These calculated values have been blurred a little, so none is exact

Calculations on a pair made of a substitutional Zn atom and a substitutional P atom (ZnSi–PSi) in silicon-I with approximate HSE06 yield a binding energy (> 0 is attractive) for Fermi energy at the valence band edge of 0.62 eV.
Calculations on a pair made of a B substitutional on C and an Al substitutional on Si (BC–AlSi) in 4H-silicon carbide with approximate HSE06 yield a binding energy (> 0 is attractive) for neutral pair from neutral constituents of 1.07 eV.
With approximate HSE06, we obtain for Fe on Ga's site next to a vacancy of Ga in wurtzite GaN (space group P63mc) a binding energy (> 0 is attractive) for (Fe_{Ga}-V_{Ga}) (q = -3) formed from Fe_{Ga} (q = 0) + V_{Ga} (q = -3) of 0.09 eV.
With approximate HSE06, we obtain for a pair made of a Si substitutional on Hf and an Al substitutional on Hf (SiHf–AlHf) in hafnium oxide (HfO2) (space group Pca2_1, no. 29) a binding energy (> 0 is attractive) for Fermi energy at the conduction band edge of 0.06 eV.
Calculations on a pair made of a S substitutional on O and an As substitutional on Si (SO–AsSi) in alpha-quartz silica (space group P3_221, no. 154) with approximate HSE06 (remark: S_O(+2) may not be converged; the host may rearrange around S_O(+2)) yield a binding energy (> 0 is attractive) for Fermi energy at the valence band edge of -0.58 eV.
Calculations on a pair made of a Ga substitutional on Zn and an Ag substitutional on Zn (GaZn–AgZn) in zincite (zinc oxide) with approximate HSE06 yield a binding energy (> 0 is attractive) for (Ag_{Zn}-Ga_{Zn}) (q = 0) formed from Ag_{Zn} (q = -1) + Ga_{Zn} (q = +1) of 0.62 eV.
Calculations on a pair made of a N-site vacancy and a S substitutional on N (VN–SN) in w-aluminum nitride with approximate HSE06 yield a binding energy (> 0 is attractive) for (S_{N}-V_{N}) (q = 0) formed from S_{N} (q = +1) + V_{N} (q = -1) of 1.62 eV.
With approximate HSE06, we obtain for C on O's site next to N on O's site in monoclinic ZrO2 (space group P21/c) (remark: a level of C_O–N_O may be missing) a binding energy (> 0 is attractive) for neutral pair from neutral constituents of 3 eV.
With approximate HSE06, we obtain for a pair made of an O-site vacancy and a F substitutional on O (VO–FO) in theta-alumina a binding energy (> 0 is attractive) for (F_{O}-V_{O}) (q = 0) formed from F_{O} (q = 0) + V_{O} (q = 0) of 0.71 eV.
Calculations on Li on Be's site next to interstitial H in wurtzite BeO (space group P63mc) with approximate HSE06 yield a binding energy (> 0 is attractive) for (Li_{Be}-H_{i}) (q = -2) formed from Li_{Be} (q = -1) + H_{i} (q = -1) of -0.04 eV.
Calculations on a pair made of a P substitutional on Si and a P substitutional on Si (PSi–PSi) in β-silicon nitride with approximate HSE06 (remark: P_Si–P_Si(-6) may not be converged; some electrons of P_Si–P_Si(-6) may be the host's own; some electrons of P_Si(-3) may be the host's own) yield a binding energy (> 0 is attractive) for (P_{Si}-P_{Si}) (q = -6) formed from P_{Si} (q = -3) + P_{Si} (q = -3) of -1.77 eV.
With approximate HSE06, we obtain for Si on Ga's site next to a vacancy of O in β-Ga2O3 (space group C2/m) a binding energy (> 0 is attractive) for (Si_{Ga}-V_{O}) (q = +1) formed from Si_{Ga} (q = +1) + V_{O} (q = 0) of -1.3 eV.
Calculations on P on Si's site next to interstitial H in ZrSiO4 (space group I41/amd) with approximate HSE06 yield a binding energy (> 0 is attractive) for (P_{Si}-H_{i}) (q = -2) formed from P_{Si} (q = -1) + H_{i} (q = -1) of 0.26 eV.
Calculations on a pair made of an Al substitutional on Ge and an Al substitutional on Ge (AlGe–AlGe) in rutile germanium dioxide with approximate HSE06 yield a binding energy (> 0 is attractive) for neutral pair from neutral constituents of 1.03 eV.
With approximate HSE06, we obtain for P on Ge's site next to Sn on Ge's site in zinc-blende SiGe (space group F-43m) (an ordered alloy) (remark: P_Ge–Sn_Ge(+1) can rearrange into a lower defect; Sn_Ge(0) can rearrange into a lower defect) a binding energy (> 0 is attractive) for Fermi energy at the valence band edge of 0.03 eV.
Calculations on Te on P's site next to Zn on Ga's site in zinc-blende GaP (space group F-43m) with approximate HSE06 yield a binding energy (> 0 is attractive) for neutral pair from neutral constituents of 2.6 eV.
With approximate HSE06, we obtain for a pair made of a Ti substitutional on Hf and a N substitutional on O (TiHf–NO) in HZO (HfZrO4) (space group Pc, no. 7) (an ordered alloy) a binding energy (> 0 is attractive) for (N_{O}-Ti_{Hf}) (q = -2) formed from N_{O} (q = -1) + Ti_{Hf} (q = -1) of -0.35 eV.
With approximate HSE06, we obtain for a pair made of a S-site vacancy and a Ti substitutional on Mo (VS–TiMo) in molybdenite (molybdenum disulfide) (space group P6_3/mmc, no. 194) a binding energy (> 0 is attractive) for (Ti_{Mo}-V_{S}) (q = -2) formed from Ti_{Mo} (q = -2) + V_{S} (q = 0) of 0.5 eV.
With approximate HSE06, we obtain for a pair made of a substitutional Sb atom and a substitutional N atom (SbGe–NGe) in diamond-cubic germanium a binding energy (> 0 is attractive) for neutral pair from neutral constituents of 1.14 eV.
Calculations on a vacancy of Ca next to interstitial H in CaF2 (space group Fm-3m) with approximate HSE06 (remark: the host may rearrange around v_Ca–H_i(+1); the host may rearrange around v_Ca(0)) yield a binding energy (> 0 is attractive) for (V_{Ca}-H_{i}) (q = +1) formed from V_{Ca} (q = 0) + H_{i} (q = +1) of 1.81 eV.
Calculations on a pair made of interstitial H and interstitial F (H_{i}–F_{i}) in c-indium oxide with approximate HSE06 (remark: F_i can rearrange into a lower defect) yield a binding energy (> 0 is attractive) for Fermi energy at the conduction band edge of 0.69 eV.
With approximate HSE06, we obtain for a pair made of a Mg substitutional on In and a Cd substitutional on In (MgIn–CdIn) in zinc-blende indium phosphide (remark: the host may rearrange around Cd_In–Mg_In(0)) a binding energy (> 0 is attractive) for neutral pair from neutral constituents of 0.61 eV.
With approximate HSE06, we obtain for Ga on Sn's site next to Ga on Sn's site in rutile SnO2 (space group P42/mnm) a binding energy (> 0 is attractive) for neutral pair from neutral constituents of -0.17 eV.
Calculations on a pair made of an Y substitutional on Hf and a F substitutional on O (YHf–FO) in hafnon (hafnium silicate) with approximate HSE06 (remark: the host may rearrange around F_O–Y_Hf(-2); the host may rearrange around F_O(-1)) yield a binding energy (> 0 is attractive) for Fermi energy at the conduction band edge of 0.23 eV.